Surrogate-model predictions

{"formula": "Pt3Sn (111)–TaN-terminated TaN (0001) (ε-TaN type) interface", "xc": "ML-r²SCAN+rVV10", "remark": "this method has passed no lab check, and failed one on pairs that react", "ideal work of separation (W_sep) [J/m^2]": 2.31}
{"formula": "CoAl (110) covered by Pd16S7 (110)", "xc": "ML-r²SCAN+rVV10", "separation work [J/m^2]": 3.09}
{"formula": "Rb2P3 (001) covered by LiTl (110)", "xc": "ML-r²SCAN+rVV10", "remark": "this method failed a lab check: work of separation", "separation work [J/m^2]": 0.28}
{"formula": "SrTl (111) covered by TaN (10-10) [P-62m]", "xc": "ML-r²SCAN+rVV10", "separation work [J/m^2]": 2.8}
{"formula": "MgNb2O6 (010) covered by BaSnF6 (01-12)", "xc": "ML-r²SCAN+rVV10", "separation work [J/m^2]": 0.73}
{"formula": "KHgF3 (110) covered by Pt2Ge3 (100)", "xc": "ML-r²SCAN+rVV10", "remark": "this method failed a lab check: work of separation", "separation work [J/m^2]": 2.02}
{"formula": "Ca(001) on LaScO3(001) (orthorhombic perovskite structure)", "xc": "ML-r²SCAN+rVV10", "remark": "this method failed a lab check: a work of adhesion's change between two substrates", "ideal work of separation (W_sep) [J/m^2]": 1.22}
{"formula": "MgSe (100) covered by AgScSe2 (10-12)", "xc": "ML-r²SCAN+rVV10", "separation work [J/m^2]": 0.73}
{"formula": "GdAlO3 (001) covered by Au (111)", "xc": "ML-r²SCAN+rVV10", "remark": "this method failed a lab check: work of separation", "separation work [J/m^2]": 0.96}
{"formula": "PaAs2 (001) covered by LaSe (100)", "xc": "ML-r²SCAN+rVV10", "separation work [J/m^2]": 1.17}
{"formula": "CrB4 (100) covered by fcc Co (110)", "xc": "ML-r²SCAN+rVV10", "separation work [J/m^2]": 4.89}
{"formula": "Hf2Si (001) covered by TiSe (10-10)", "xc": "ML-r²SCAN+rVV10", "separation work [J/m^2]": 2.72}